Within ML-DFT-r2SCAN, trigonal SrZrIr2Y2 (space group #164) is found to have a hydrostatic bulk modulus of 59 GPa.